crystal, space group, system, method, remark, result
"SrHf0.75Zr0.25O3/Sr0.5Ba0.5HfO3, (001) orientation, at the in-plane lattice constant of Ba0.5Sr0.5Zr0.25Sn0.75O3", -, -, an ML model of a dielectric-dependent hybrid+SOC, this method failed a lab check, hole barrier from SrZr0.25Hf0.75O3 into Ba0.5Sr0.5HfO3 -0.02 eV
In2TeO6 (indium tellurate), #150, In-site Mg, ML-r²SCAN with HSE06 band edges, further charges may be stable, acceptor level (0/−) above E_v 1.29 eV
In0.125Ga0.875As/In0.4375Ga0.5625As0.8125P0.1875 on In0.875Al0.125P(001), -, -, ML-HSE06+SOC, this method failed a lab check, electron barrier from In0.125Ga0.875As into In0.4375Ga0.5625As0.8125P0.1875 -0.01 eV
Nb4Mo10P7S14, #157, -, ML-r²SCAN, -, electron-phonon resistivity at 300 K 120 μΩ·cm
MgCrNi4, Pbam, (110) surface, ML-GGA-PBEsol, -, WF 4.27 eV
Cu6Zn3Sn3Se4S8, Cm, interstitial Pd, "an ML model of the study of a defect (r²SCAN, against HSE06's band edges)", further charges may be stable, "defect formation energy for a midgap Fermi level, minimized over the allowed atomic chemical potentials 1.70 eV"
Rh2ZrS5, #143, -, ML-r²SCAN and r²SCAN+rVV10, -, static dielectric constant ε_0 23.1
BaLa2BeO5, #140, -, ML-r²SCAN, -, "lattice contribution to the thermal conductivity at room temperature (directional average, single isotope per element, r2SCAN + BTE) 2.69 W/mK"